compound; space group; case; theory; remark; result
Mg4LaPS4; Imm2; carriers: holes; ML-HSE06 with spin-orbit coupling where it matters, averaged at 300 K, over all directions; -; avg. m_h* at the HSE06 level 0.70 m₀
orthorhombic BeSiS₃; C222₁, no. 20; lithium dopant on a beryllium site; ML-r2SCAN+rVV10 with HSE06 band edges; further charges may be stable; acceptor level (0/−1) above E_v 0.88 eV